Estimates, from a fitted model

# ML-estimated elastic modulus E [gigapascals]; ML-estimated melting temperature [kelvin]; ML-estimated total thermal conductivity [W m⁻¹ K⁻¹]
Cs2Sr3P7: 43 1206 1.06
Sm1.94Si2Mg1.06: 130 1799 9.7
Nd1.4Ca3.6Ge4: 90 1657 4.57
Zr3Hf2C2Br3: 100 1868 12.9
FeGaPd2: 120 1346 37.3
H6PdBrN2: 23 534 2.36
Ti0.12Nb0.88C: 500 3392 37.3
Hf0.77Fe2Sn2.23: 150 1415 3.86
Mn2N: 220 1545 10.5
orthorhombic Si2Sb2O [No. 36]: 43 973 4.23
Gd5Mg5Al12Co4Ge6 [P4/mmm]: 140 1418 10.4
Ca2N3: 100 1244 5.4
SrMn2O2: 130 1880 3.38
SrBr2O6: 42 776 1.63
Ho0.2V0.8C: 380 2725 17.2
Y0.6Yb1.4Si2O7: 180 2163 4.03
cubic Mn0.47Ni0.53 [No. 225]: 160 1567 96
PbS2: 63 1021 1.46
orthorhombic Bi2P4H8O5 [No. 33]: 30 532 1.53
SrY2Er2TeO9: 150 2008 1.15
CrCuTe4: 59 1027 3.73
monoclinic Sc1.2Yb0.8Si2O7 [No. 12]: 200 2160 5.2
Dy3Pr(CoP)8: 220 1806 15.6
Sc2Ti2O7: 260 2031 3.24